The numbers that follow are not calculations or measurements: all are machine-learned estimates of what the specified method would give. Some random noise has been added.

We report the estimated HSE06 neutral binding energy (referenced to the two isolated neutral defects, positive if pairing is favoured) for the first-neighbour pair formed by the As_Si substitutional defect and one Na atom in an interstitial position in Si (Fd-3m) as 0.1 eV.
With estimated HSE06, the interstitial trapping energy (energy before capture minus energy after, neutral charge states throughout) for a vacancy with three Zn on neighbouring lattice sites in Ge (Fd-3m) after capturing an interstitial Al atom is about 3.90 eV.
The estimated r2SCAN result for the relaxed adhesion energy (work per area to split the interface, minimized over which surface keeps the impurity) of a layer of K(110) on a substrate of rock salt-type TiN(110) with 2.6e14 C atoms per square centimetre sandwiched between them (remark: not checked against measurements) is 1.1 J/m².
Estimated r2SCAN predicts the solute segregation energy (energy with the dopant at its preferred interface site less that with it in the semiconductor) for a substitutional Sb atom at the amorphous TiO2/Ge(001) interface (remark: an idealized interface; a learned potential made the glass) to be -0.8 eV.
Next is Cr at an interstitial site at the plane of contact between amorphous Al0.6Ti0.4O1.7 and Si(001) (remark: an idealized interface; a learned potential made the glass), where estimated r2SCAN puts the segregation energy (negative when the best interface site is more stable than a site inside the semiconductor) at -0.1 eV.
